Predictions of a model fitted to DFT for materials that may not exist (not simulated directly).

* Na2RbSb3Te6 in R-3m: ML-DFT (r2SCAN) B_0 28 GPa
* La9Si3Ni2P6 in P2: ML-DFT (r2SCAN) B_0 76 GPa